Predictions of a model fitted to DFT for possibly hypothetical materials (not simulated directly)

1. ErAu on GaAs(001): ML-r2SCAN with HSE06 band edges (remark: this method failed a lab check; 4f levels left out) electron Schottky barrier 0.2 eV
2. Cu<sub>2</sub>MoF<sub>7</sub> [C222<sub>1</sub>]: ML-r2SCAN+U predicted band gap E<sub>g</sub> 1.0 eV
3. Ce<sub>2</sub>CoIrSi<sub>2</sub>N<sub>2</sub> [P-4m2]: ML-r2SCAN ω<sub>p</sub> 2.0 eV
4. monolayer phosphorene on Ir(110): ML-r2SCAN+rVV10 with HSE06 band edges (remark: this method failed a lab check) electron Schottky barrier 0.5 eV
5. (010) LiLa<sub>3</sub>ZnCu<sub>3</sub>Pt<sub>3</sub> surface [Cmcm]: ML-r2SCAN work function 2.9 eV
6. Cd<sub>4</sub>Zn<sub>3</sub>BeSe<sub>8</sub> [C2]: ML-G0W0 with spin-orbit coupling predicted band gap E<sub>g</sub> 2.3 eV
7. I4/mmm Sm2O2Te(101) on Cmc21 BaMgF4(010): ML-r2SCAN+rVV10 with HSE06 band edges (remark: 4f levels left out) VBO (film relative to the substrate) 6.4 eV
8. a-In<sub>42</sub>Sn<sub>34</sub>Te<sub>24</sub>: ML-r2SCAN with HSE06's shift (remark: a learned potential made the glass; this method failed a lab check) predicted Tauc gap 0.3 eV
9. Ba<sub>2</sub>YAs<sub>3</sub> [C2/m]: ML-r2SCAN predicted band gap E<sub>g</sub> 0.1 eV
10. amorphous Zr60Te34Ge6 oxide: ML-r2SCAN with HSE06's shift (remark: a learned potential made the glass; this method failed a lab check) predicted Tauc gap 4.1 eV
11. Cs<sub>2</sub>RbPuO<sub>5</sub> [Immm], neutral O vacancy (VO), oxygen-rich environment: ML-r2SCAN+U defect formation enthalpy ΔH<sub>f</sub> 2.2 eV
12. FeOsSi<sub>2</sub> [P2<sub>1</sub>]: ML-r2SCAN, quasi-harmonic to first order r²SCAN orientation-averaged coefficient of linear thermal expansion at 300 K 8 ×10⁻⁶ K⁻¹
13. Pt<sub>3</sub>Ga/InAlAs<sub>2</sub>(001) interface: ML-r2SCAN with HSE06 band edges (remark: this method failed a lab check) electron Schottky barrier 0.7 eV
14. a-Ge<sub>0.66</sub>Zr<sub>0.34</sub>O<sub>2</sub>: ML-r2SCAN+rVV10 (remark: a learned potential made the glass) modulus of elasticity in tension 75 GPa
15. a-P<sub>0.45</sub>Ca<sub>0.32</sub>Na<sub>0.23</sub>O<sub>1.56</sub>: ML-r2SCAN (remark: a learned potential made the glass) total dielectric constant (electronic + ionic) 8
16. Ba2ScSb2 [Ibam], (010) surface: ML-r2SCAN+rVV10 surface energy σ 0.5 J/m²
17. RbCoO<sub>2</sub> [R-3m], V<sub>Rb</sub> migration, ion charge: 1, path: the easiest: ML-r2SCAN on a learned potential's paths migration barrier E<sub>m</sub> 0.6 eV
18. GeAs<sub>2</sub> (germanium diarsenide) [Pbam]: ML-HSE06 predicted band gap E<sub>g</sub> 1.3 eV
19. Th<sub>2</sub>GaNi<sub>8</sub>B [Fd-3m]: ML-r2SCAN predicted band gap E<sub>g</sub> 0.0 eV
20. body-centered cubic tantalum, Al as a dilute alloying solute: ML-r2SCAN enthalpy of solution from the pure element -0.4 eV
21. Cs<sub>3</sub>MgTaBeS<sub>6</sub> [I-43m], interstitial S diffusion, path: the easiest: ML-HSE06 on a learned potential's paths migration barrier E<sub>m</sub> 0.7 eV
22. (100) Dy<sub>3</sub>ScS<sub>6</sub> surface [Ia-3], from the bulk band edges: ML-HSE06 (remark: 4f levels left out) ionisation energy 6.2 eV
23. RbSmO<sub>2</sub>(0001)/tetragonal GeO<sub>2</sub>(100): ML-r2SCAN+rVV10 (remark: this method failed a lab check) interfacial work of separation 0.5 J/m²
24. ZnP2 [P43212], Ge on P's site: ML-HSE06 (remark: further charges may be stable) acceptor ionization energy (−1/0) 0.9 eV